| Formula | Symmetry | Method | Maximum theoretical PV efficiency for a 0.5-micrometer-thick absorber (direct absorption only) [%] |
|---|---|---|---|
| In₂Sc₄O₁₅ | P3 | ML-r2SCAN+rVV10 shifted to the HSE06 gap | 0.1 |
| V₃SbP₆O₂₄ | P1 | ML-r2SCAN+U shifted to the HSE06 gap | 17.5 |
| NaK₂Cl₄ | P4/mmm | ML-r2SCAN+rVV10 shifted to the HSE06 gap | 4.0 |
| MgTi₂O₅ (magnesium dititanate) | Cmcm | ML-r2SCAN shifted to the HSE06 gap | 0.0 |
| EuPS3 | P21/c | ML-r2SCAN+rVV10 shifted to the HSE06 gap | 7.3 |
| Sr₃Sb₂Te₂O₄ | R3̄m | ML-r2SCAN+rVV10 shifted to the HSE06 gap | 22.1 |
| In4Ga8Sb9P3 | P-1 | ML-r2SCAN shifted to the HSE06 gap | 15.8 |
| RuTaAs | F4̄3m | ML-r2SCAN shifted to the HSE06 gap | 12.4 |
| Ta₂I₂Br₃ClO₂ | P1̄ | ML-r2SCAN+rVV10 shifted to the HSE06 gap | 15.8 |
| PdNa₂Br₃I | Amm2 | ML-r2SCAN+rVV10 shifted to the HSE06 gap | 6.8 |
| CaCr₂S₄O₁₂ | P1 | ML-r2SCAN+U shifted to the HSE06 gap | 0.5 |
| Bi₄Cs₄TeSe₃S₄ | P2₁/c | ML-r2SCAN+rVV10 shifted to the HSE06 gap | 19.8 |
| MnF₄ (manganese tetrafluoride) | Cmmm | ML-r2SCAN+U+rVV10 shifted to the HSE06 gap | 0.4 |
| Pb₃Mg₃Ba₆Se₁₀S₅ | Cmc2₁ | ML-r2SCAN+rVV10 shifted to the HSE06 gap | 22.7 |
| Ge₉H₁₅PO | P2₁ | ML-r2SCAN+rVV10 shifted to the HSE06 gap | 3.8 |
| Mg3Zn4Te3S4 | Pm | ML-r2SCAN+rVV10 shifted to the HSE06 gap | 6.0 |
| Tl2LiTiF6 | Immm | ML-r2SCAN+U shifted to the HSE06 gap | 0.4 |
| Sr3MnRhO6 | C2/c | ML-r2SCAN shifted to the HSE06 gap | 12.2 |
| Pa₂Mg₂Ca₂RbKO₁₀ | P1̄ | ML-r2SCAN shifted to the HSE06 gap + spin-orbit coupling | 0.1 |
| C₁₀Cl₁₅As₅Cu₂FeI₂ | P1̄ | ML-r2SCAN+rVV10 shifted to the HSE06 gap | 2.3 |
| Bi₄Ce₂K₃Cs₃Se₁₂ | P1 | ML-r2SCAN shifted to the HSE06 gap + spin-orbit coupling | 19.2 |
| RhHgCo₂ZnF₁₂ | C2 | ML-r2SCAN+U shifted to the HSE06 gap | 20.2 |
| Ge₇H₁₀NO₆P | P1̄ | ML-r2SCAN+rVV10 shifted to the HSE06 gap | 0.0 |
| LuSbF₆ | R3̄ | ML-r2SCAN+U shifted to the HSE06 gap | 0.0 |
| TlCuO | Cmcm | ML-r2SCAN+rVV10 shifted to the HSE06 gap | 22.3 |
| Cu₁₉O₁₀ | P2/m | ML-r2SCAN+U shifted to the HSE06 gap | 22.3 |
| Ti₅Na₂O₁₁ | C2/m | ML-r2SCAN shifted to the HSE06 gap | 0.0 |
| BiSbTeSe₄S | P2₁/m | ML-r2SCAN+rVV10 shifted to the HSE06 gap | 23.2 |
| BeMgTe₂ | P3m1 | ML-r2SCAN+rVV10 shifted to the HSE06 gap | 3.0 |
| K2RbBiCl6 | Fm-3m | ML-r2SCAN+U+rVV10 shifted to the HSE06 gap | 0.0 |
| Mn₂CuFeC₆N₆ | I4/mmm | ML-r2SCAN shifted to the HSE06 gap | 0.6 |
| NiP2O6 | P2 | ML-r2SCAN+rVV10 shifted to the HSE06 gap | 0.0 |